Surrogate-model predictions

| formula | functional | remark | work per unit area to separate the interface into two free surfaces [J/m²] |
|---|---|---|---|
| P42/mnm RuO2(100) on Ia-3 Gd2O3(110) | surrogate r²SCAN+rVV10 | this method failed a lab check: work of separation | 2.08 |
| cubic C(110)/tetragonal Ba3SiO5(112) | surrogate r²SCAN+rVV10 | - | 0.53 |
| tetragonal FeNi(001)/cubic SiGe(110) | surrogate r²SCAN+rVV10 | this method failed a lab check: work of separation | 2.8 |
| cubic Ge(100)/tetragonal Si3Ge(210) [diamond structure (310)] | surrogate r²SCAN+rVV10 | - | 1.87 |
| cubic Ni3Si(111)/SiO2(101) [P41212] | surrogate r²SCAN+rVV10 | this method failed a lab check: work of separation | 2.22 |
| Pm-3m RuAl(110) on C2/m MnPS3(001) | surrogate r²SCAN+rVV10 | this method failed a lab check: work of separation | 1.33 |
| cubic BeTe(110)/cubic TiNiSn(110) | surrogate r²SCAN+rVV10 | - | 2.1 |
| orthorhombic V3B4(001)/cubic VTc(111) | surrogate r²SCAN+rVV10 | - | 5.06 |
| orthorhombic CaAg(001)/trigonal Ta2C(01-11) | surrogate r²SCAN+rVV10 | - | 2.24 |
| hexagonal TaB2(0001)/cubic V(110) | surrogate r²SCAN+rVV10 | - | 6.35 |
| cubic LaPb3(100)/orthorhombic KO(110) | surrogate r²SCAN+rVV10 | this method failed a lab check: work of separation | 0.92 |
| cubic FeRh(111)/cubic Na(110) | surrogate r²SCAN+rVV10 | - | 1.73 |
| orthorhombic Zr2Se(100)/cubic LuMg(110) | surrogate r²SCAN+rVV10 | - | 1.93 |
| Ibam SiS2(010) on P4/nmm NdOBr(001) | surrogate r²SCAN+rVV10 | - | 0.28 |
| Fddd TiGe2(111) on P63/mmc BaAgSb(10-10) | surrogate r²SCAN+rVV10 | this method failed a lab check: work of separation | 1.14 |
| cubic ThGe(100)/cubic C(111) | surrogate r²SCAN+rVV10 | this method failed a lab check: work of separation | 3.88 |